Estimates for ideal, clean interfaces

{"formula": "I-42d CdSnAs2(101)/P4_2/mnm TiO2(110) stack", "xc": "ML-estimated r²SCAN+rVV10", "interface separation energy [J m⁻²]": 0.39}
{"formula": "Fd-3m YIr2(110)/R-3c LaAlO3(10-14) stack", "xc": "ML-estimated r²SCAN+rVV10", "remark": "this method failed a lab check: work of separation", "interface separation energy [J m⁻²]": 1.72}
{"formula": "Pm-3m NdB6(111)/Pm-3m ScAl3(100) stack", "xc": "ML-estimated r²SCAN+rVV10", "interface separation energy [J m⁻²]": 1.96}
{"formula": "P63/mmc PtSn(10-10) on F-43m CdTe(110)", "xc": "ML-estimated r²SCAN+rVV10", "remark": "this method failed a lab check: work of separation", "interface separation energy [J m⁻²]": 0.74}
{"formula": "I4_1md NbP(001)/Pmn2_1 Cu3PSe4(110) stack", "xc": "ML-estimated r²SCAN+rVV10", "remark": "this method failed a lab check: work of separation", "interface separation energy [J m⁻²]": 2.72}
{"formula": "P4_2/mnm MgH2(100)/Fm-3m SnTe(111) stack", "xc": "ML-estimated r²SCAN+rVV10", "interface separation energy [J m⁻²]": 0.32}
{"formula": "P6_3/mmc Ta4AlC3(0001)/P2_12_12 Pd7Se4(110) stack", "xc": "ML-estimated r²SCAN+rVV10", "interface separation energy [J m⁻²]": 3.8}
{"formula": "Imma BaAg2(011)/I4_1/amd Sn(100) stack", "xc": "ML-estimated r²SCAN+rVV10", "interface separation energy [J m⁻²]": 1.14}